Estimated by a model fitted to DFT

With ML-estimated hybrid DFT (HSE06), we obtain for W on Hf's site next to Zn on Zr's site in HfZrO4 (Pc) (an ordered alloy) (remark: shallow levels aren't counted) an E(0/-) - E_VBM of 3.49 eV.
Calculations on a Fe_{Si}-As_{O} pair in sinoite (disilicon dinitride oxide) with ML-predicted hybrid DFT (HSE06) (remark: shallow levels aren't counted) yield an E(0/-) - E_VBM of 2.21 eV.
Calculations on Ti on Al's site next to interstitial Cu in theta-Al2O3 (C2/m) with surrogate hybrid DFT (HSE06) (remark: shallow levels aren't counted) yield an E(2+/+) - E_VBM of 3 eV.
With estimated hybrid DFT (HSE06), we obtain for a Mn_{i}-P_{C} pair in cubic diamond (carbon) (remark: shallow levels aren't counted) an E(3+/2+) - E_VBM of 0.85 eV.
With ML-predicted hybrid DFT (HSE06), we obtain for Re on Zn's site next to interstitial C in wurtzite ZnO (P63mc) (remark: shallow levels aren't counted) an E(3+/2+) - E_VBM of 0.96 eV.
Calculations on Mg on Si's site next to Sb on C's site in 4H-SiC (P63mc) with estimated hybrid DFT (HSE06) (remark: shallow levels aren't counted) yield an E(0/-) - E_VBM of 1.53 eV.
With ML-hybrid DFT (HSE06), we obtain for a Ni_{i}-Mg_{Hf} pair in baddeleyite-type hafnium(IV) oxide (remark: shallow levels aren't counted) an E(2+/+) - E_VBM of 0.21 eV.
With surrogate hybrid DFT (HSE06), we obtain for a Sr_{Si}-P_{O} pair in α-quartz silicon(IV) oxide (remark: shallow levels aren't counted) an E(-/2-) - E_VBM of 5.78 eV.
With ML-estimated hybrid DFT (HSE06), we obtain for a Cl_{i}-Ga_{Al} pair in aluminium nitride (AlN) (remark: shallow levels aren't counted) an E(+/0) - E_VBM of 3.14 eV.
Calculations on a Sr_{B}-Be_{B} pair in c-boron nitride with ML-hybrid DFT (HSE06) (remark: shallow levels aren't counted) yield an E(-/2-) - E_VBM of 2.81 eV.
Calculations on a Re_{Ge}-B_{Ge} pair in zincblende Si0.5Ge0.5 (#216) (an ordered alloy) with estimated hybrid DFT (HSE06) (remark: shallow levels aren't counted) yield an E(+/0) - E_VBM of 0.49 eV.
With estimated hybrid DFT (HSE06), we obtain for a vacancy of Ga next to interstitial Mn in zinc-blende GaAs (F-43m) (remark: shallow levels aren't counted) an E(-/2-) - E_VBM of 1.07 eV.
With ML-hybrid DFT (HSE06), we obtain for a Ni_{i}-F_{i} pair in gallium mononitride (GaN) (remark: shallow levels aren't counted) an E(+/0) - E_VBM of 1.3 eV.
Calculations on La on Zr's site next to Ti on Si's site in ZrSiO4 (I41/amd) with ML-hybrid DFT (HSE06) (remark: shallow levels aren't counted) yield an E(+/0) - E_VBM of 0.2 eV.
Calculations on Mg on Ga's site next to Sr on Ga's site in zinc-blende GaP (F-43m) with ML-hybrid DFT (HSE06) (remark: shallow levels aren't counted) yield an E(0/-) - E_VBM of 0.36 eV.
With surrogate hybrid DFT (HSE06), we obtain for a Cu_{i}-Mo_{La} pair in A-lanthanum sesquioxide (remark: shallow levels aren't counted) an E(0/2-) - E_VBM of 4.41 eV.